Calculated results with some random noise added

We ran approximate HSE06 on a single Ge atom replacing Al immediately neighbouring a single Al vacancy in α-Al2O3 [R-3c] (remark: Ge_Al–v_Al can rearrange into a lower defect) and found that its transition level above valence band (+1/0) is 1.16 eV.
When the 1NN complex of Ca on the Hf sublattice with one Ba atom in place of a host Hf atom in monoclinic HfO2 is calculated with approximate HSE06 (remark: the host may rearrange around Ba_Hf–Ca_Hf(-2)), the (-2/-4) level measured from the valence band maximum is 3.04 eV.
When the Zn_Si-Co_i pair in diamond cubic Si is calculated with approximate HSE06, the thermodynamic charge transition level (+1/0) from the valence band is -0.1 eV.
We ran approximate HSE06 on Al on Si's site next to Be on Si's site in 4H-SiC [P63mc] and found that its energy of the -1/-2 transition above the valence band top is 0.96 eV.
When C at a site normally held by N next to a vacant Al site in wurtzite AlN is calculated with approximate HSE06 (remark: C_N–v_Al(+4) can rearrange into a lower defect; C_N–v_Al(+4) may not be converged; C_N–v_Al(+3) can rearrange into a lower defect; C_N–v_Al(+3) may not be converged; C_N–v_Al can rearrange into a lower defect), the transition level for +4/+3 relative to the VBM is 1.21 eV.